A fitted model's guesses for possibly hypothetical materials (not calculations).

* NbS6Te2V3 (Pmm2, No. 25): ML-r2SCAN+rVV10 slope of ln(magnetic moment) vs. ln(volume) 1.04
* GdNb2Pd3 (P63/mmc, No. 194): ML-DFT (r2SCAN) slope of ln(magnetic moment) vs. ln(volume) 0.23
* CrMnO6Sb (P42nm, No. 102): ML-r2SCAN+U slope of ln(magnetic moment) vs. ln(volume) 0.38
* Co2O5P (C2/c, No. 15): ML-r2SCAN+U slope of ln(magnetic moment) vs. ln(volume) 0.15
* Y4NiIn2 (P21/m): ML-r2SCAN+rVV10 slope of ln(magnetic moment) vs. ln(volume) 0.45
* Ca4Cd3Gd2S10 (Cmc21, No. 36): ML-r2SCAN+rVV10 slope of ln(magnetic moment) vs. ln(volume) -0.01
* Ca2MgNiO6 (P312, No. 149): ML-r2SCAN+U slope of ln(magnetic moment) vs. ln(volume) 0.78
* GeMn2Se6Sr (Pccm, No. 49): ML-r2SCAN+rVV10 slope of ln(magnetic moment) vs. ln(volume) 0.27
* CoPY (P63/mmc, No. 194): ML-DFT (r2SCAN) slope of ln(magnetic moment) vs. ln(volume) 2.79
* In5IrTi4 (P-3m1, No. 164): ML-DFT (r2SCAN) slope of ln(magnetic moment) vs. ln(volume) 3.23
* Mn2O24Sb6SiV3 (P1, No. 1): ML-r2SCAN+U slope of ln(magnetic moment) vs. ln(volume) 0.13
* CoNiPtV (Pmmm, No. 47): ML-DFT (r2SCAN) slope of ln(magnetic moment) vs. ln(volume) 3.19
* MnPbF4 (C2): ML-r2SCAN+U+rVV10 slope of ln(magnetic moment) vs. ln(volume) 0.03
* BBiCuO5 (C2/c, No. 15): ML-r2SCAN+U slope of ln(magnetic moment) vs. ln(volume) 0.15
* Ga4Lu14Mo14W (Imma, No. 74): ML-DFT (r2SCAN) slope of ln(magnetic moment) vs. ln(volume) 4.91
* Ba3N3Ru (Cmcm, No. 63): ML-DFT (r2SCAN) slope of ln(magnetic moment) vs. ln(volume) 0.63